Ga3Fe4Co2Ni(0 0 1) surface (C2, No. 5)
functional: ML-r²SCAN
surface energy per unit area: 2.0 J/m²

Zn5Co2(10-17) surface (R-3m, No. 166)
functional: ML-r2SCAN+rVV10
surface energy per unit area: 1.5 J/m²

KSbN2(3 3 1) surface (Fd-3m, No. 227)
functional: ML-r2SCAN+rVV10
surface energy per unit area: 0.9 J/m²

Mn3S(1 1 1) surface (Cmcm, No. 63)
functional: ML-r2SCAN+rVV10
surface energy per unit area: 1.2 J/m²

Sc2AgGa2(1 1 1) surface (P4/mbm, No. 127)
functional: ML-r²SCAN
surface energy per unit area: 1.4 J/m²

Y4PSeS2(1 1 2) surface (P2/m, No. 10)
functional: ML-r²SCAN
surface energy per unit area: 0.7 J/m²

YTi3N4 (P63/mmc), (10-12) surface
functional: ML-r²SCAN
surface energy per unit area: 1.8 J/m²

Y2Te3 (C2/m), (20-1) surface
functional: ML-r2SCAN+rVV10
surface energy per unit area: 0.4 J/m²

Pb7Lu16ZrO40(1 1 0) surface (Fmm2, No. 42)
functional: ML-r²SCAN
surface energy per unit area: 1.1 J/m²

Ca2RuPt3Ge4(0 0 1) surface (P-4m2, No. 115)
functional: ML-r²SCAN
surface energy per unit area: 1.1 J/m²

Sb2Ni2In(2 0 1) surface (P4/mbm, No. 127)
functional: ML-r²SCAN
surface energy per unit area: 0.6 J/m²

AgHg2InS4(2 0 -1) surface (Cm, No. 8)
functional: ML-r2SCAN+rVV10
surface energy per unit area: 0.4 J/m²

K2NiF4-type CaNdAlO4(1 1 0) surface (I4mm, No. 107)
functional: ML-r2SCAN+rVV10
surface energy per unit area: 1.7 J/m²

Cu3CdMnAsO6(0 0 1) surface (C2/m, No. 12)
functional: ML-r2SCAN+U
surface energy per unit area: 0.7 J/m²

Mg2Rh5SiB2(1 1 2) surface (P4/mbm, No. 127)
functional: ML-r²SCAN
surface energy per unit area: 2.1 J/m²

Mn2SnSb(1 0 1) surface (Pnma, No. 62)
functional: ML-r²SCAN
surface energy per unit area: 0.7 J/m²

Tb(NO3)3(0 1 0) surface (P2_1/c, No. 14)
functional: ML-r2SCAN+rVV10
surface energy per unit area: 0.3 J/m²

HfNi7(1 0 0) surface (Fm-3m, No. 225)
functional: ML-r²SCAN
surface energy per unit area: 2.4 J/m²

HfTi3N4(10-10) surface (P-3m1, No. 164)
functional: ML-r²SCAN
surface energy per unit area: 2.1 J/m²

SiPd2(0 0 1) surface (I4/mmm, No. 139)
functional: ML-r²SCAN
surface energy per unit area: 1.4 J/m²

Ti2TaAl3(1 1 1) surface (Cmmm, No. 65)
functional: ML-r²SCAN
surface energy per unit area: 2.0 J/m²

Th5PbO12 (Pca21), (011) surface
functional: ML-r²SCAN
surface energy per unit area: 1.1 J/m²

Ba2LaYPd4 (Pm), (100) surface
functional: ML-r²SCAN
surface energy per unit area: 0.6 J/m²

Mg8Zn3GaSe12(1 -1 0) surface (P-1, No. 2)
functional: ML-r2SCAN+rVV10
surface energy per unit area: 0.6 J/m²